Approximate values from a learned model for known or invented materials (not first-principles results).

ML-r2SCAN run on In9O12(AsO4) (space group P3, No. 143) finished: estimated energy band gap = 1.6 eV
ML-HSE06 run on Bi2RhGa8N8 (space group R-3m, No. 166) finished: estimated energy band gap = 0.0 eV
ML-r2SCAN run on CaCoRhAs2 (space group I-4m2, No. 119) finished: bare plasma frequency ωpl = 3.3 eV
ML-r²SCAN+rVV10 run on amorphous Hf49Si42Sr9 oxide (remark: a learned potential made the glass) finished: material density = 5.8 g/cm³